These calculated values have been blurred a little, so none is exact

monoclinic HfO2 in P21/c, Sn on Hf's site next to a vacancy of Hf by approximate HSE (remark: the host may rearrange around Sn_Hf–v_Hf(-2); Sn_Hf–v_Hf can rearrange into a lower defect; the host may rearrange around v_Hf(-2)) → association energy (positive = bound) for Sn_{Hf}^{×} + v_{Hf}′′ ⇌ (Sn_{Hf}–v_{Hf})′′ 0.5 eV